Formula; Space group; System; Theory; Energy cost of swapping two nearby atoms [eV]
Sr5Ge2N6; C2/m; Sr and Ge on each other's sites, charge: 0; ML-r2SCAN meta-GGA; 4.2
Ge1 Pt1; P2₁3; paired Pt-on-Ge and Ge-on-Pt antisites, charge: 0; ML-r2SCAN meta-GGA; 1.5